Estimates, from a fitted model

Take the ML-estimated compressional wave velocity of LaMo6Te8 to be 3331 m/s.